Estimated by a model fitted to DFT

We ran ML-predicted r2SCAN+rVV10 on BaNbO3(100) (Pm-3m) covered by PtGe2(110) (Pnnm) and found that its work of separation is 1.28 J m-2.

When P-62m TaN(11-20) on I41/amd MoB(001) is calculated with ML-predicted r2SCAN+rVV10, the work of separation is 2.71 J m-2.

When I4/m Zr5Te4(110) on C2/c Bi2Ti4O11(100) is calculated with ML-predicted r2SCAN+rVV10 (remark: this method failed a lab check: work of separation), the work of separation is 0.7 J m-2.

When Cu2CdSiTe4(110) (I-42m) covered by Co2Si(100) (Pnma) is calculated with ML-predicted r2SCAN+rVV10 (remark: this method failed a lab check: work of separation), the work of separation is 1.97 J m-2.

We ran ML-predicted r2SCAN+rVV10 on CuSbS2(001) (Pnma) covered by NbN(100) (Fm-3m) (remark: this method failed a lab check: work of separation) and found that its work of separation is 1.24 J m-2.

We ran ML-predicted r2SCAN+rVV10 on Rb2Se(110) (Fm-3m) covered by TaO2(100) (P42/mnm) (remark: this method failed a lab check: work of separation) and found that its work of separation is 0.65 J m-2.

We ran ML-predicted r2SCAN+rVV10 on Pm-3m HoRh(110) on Pm-3m MgAu(110) and found that its work of separation is 2.47 J m-2.

When PbTe(111) (Fm-3m) covered by Ta2N(0001) (P-31m) is calculated with ML-predicted r2SCAN+rVV10 (remark: this method failed a lab check: work of separation), the work of separation is 2.44 J m-2.

We ran ML-predicted r2SCAN+rVV10 on YSi2(10-10) (P6/mmm) covered by Zr3Ge(100) (P42/n) and found that its work of separation is 3.51 J m-2.

We ran ML-predicted r2SCAN+rVV10 on AgAlTe2(101) (I-42d) covered by Ru(0001) (P63/mmc) (remark: this method failed a lab check: work of separation) and found that its work of separation is 1.94 J m-2.

When Tl(0001) bonded to NiSi2(110) is calculated with ML-predicted r2SCAN+rVV10 (remark: this method has passed no lab check, and failed one on pairs that react), the work of separation is 1.22 J m-2.

We ran ML-predicted r2SCAN+rVV10 on P4/mmm NbRu(110) on Pm-3m NbRh3(111) and found that its work of separation is 5.11 J m-2.

We ran ML-predicted r2SCAN+rVV10 on I4/mcm Mo2B(101) on P4/mmm PdHg(110) and found that its work of separation is 2.91 J m-2.

We ran ML-predicted r2SCAN+rVV10 on Pd(111) bonded to Li2CO3(001) (remark: this method failed a lab check: a work of adhesion's change between two substrates) and found that its work of separation is 0.56 J m-2.

We ran ML-predicted r2SCAN+rVV10 on TiB2(10-11) (P6/mmm) covered by Pd3Sn(100) (Pm-3m) and found that its work of separation is 3.6 J m-2.

When TiRu(100) (Pm-3m) covered by B13C2(01-15) (R-3m) is calculated with ML-predicted r2SCAN+rVV10, the work of separation is 4.57 J m-2.